1. Sr4Y4P4Se3S (space group P21): ML-r2SCAN+rVV10 shifted to the HSE06 gap theoretical maximum power conversion efficiency of a 0.5 μm thick solar cell from direct absorption 19.9 %
2. RbKNa2Te2 (space group P-1): ML-r2SCAN+rVV10 shifted to the HSE06 gap theoretical maximum power conversion efficiency of a 0.5 μm thick solar cell from direct absorption 7.0 %
3. HfH18N16O11 (space group P2/c): ML-r2SCAN+rVV10 shifted to the HSE06 gap theoretical maximum power conversion efficiency of a 0.5 μm thick solar cell from direct absorption 0.0 %
4. NaGdCS4 (space group P21): ML-r2SCAN shifted to the HSE06 gap theoretical maximum power conversion efficiency of a 0.5 μm thick solar cell from direct absorption 1.5 %